Machine-learning estimates, not calculations

{"formula": "cubic NdS (100) on a cubic Ar (100) substrate", "xc": "ML-r2SCAN+rVV10", "remark": "this method failed a lab check: work of separation", "work of interfacial separation [J m⁻²]": 0.19}